Estimates, from a fitted model

# ML-estimated bulk modulus [GPa]; ML-estimated formation enthalpy [eV/atom]; ML-estimated atomic volume [Å³ per atom]; ML-estimated Debye temperature [K]
gallium oxychloride is 31.6 -1.9 18.45 280
YZr₃F₁₅ is 63 -4.1 13.56 410
LuAg is 82 -0.28 22.1 210
Cs₀.₈₃Fe₀.₈₆Mn₀.₈₆Se₂ is 24.0 -0.9 27.2 170
SiB is 152 -0.07 11.55 910
Al0.89B1.9Au0.1 (P6/mmm) is 177 -0.15 8.91 780
MgGeAs2 is 63 -0.34 24.3 300
MgPt₀.₉₄Pd₀.₀₆F₆ is 31.6 -2.3 12.23 330
Zn₀.₃Cu₂.₇O₄ is 156 -0.71 10.56 430
Ba3Ir2O7 is 122 -2.1 15.32 300
Zn₀.₈Sc₀.₂ is 86 -0.34 16.23 370
Zr₀.₀₈Hf₀.₉₂N is 261 -1.9 11.60 440
AgNaSiB3HO8 is 66 -2.3 10.55 460
La₄FeRh₁₄ is 160 -0.47 17.15 240
Mg₇Eu₃Rh is 32.6 -0.26 27.2 230
Ba₀.₀₄Sr₂.₉₆MoNbO₈.₅ (R-3m) is 84 -2.9 13.89 390
CCo2Mo3 is 295 -0.09 12.14 440
Sr₀.₁Ca₀.₉O (Fm-3m) is 111 -3.3 14.24 600
Os₇C₁₉SSe₁₉ is 16.5 0.27 22.2 160
CN₁₁Sr₇Ta₃ is 79 -1.2 17.16 300
Li₁₅YRe₃AsO₂₂ is 78 -2.2 9.59 490
VGaO₄ is 111 -2.3 11.91 510
Ta2VIn (Pm-3n) is 166 -0.04 17.52 250
CoTaP is 233 -0.8 12.64 420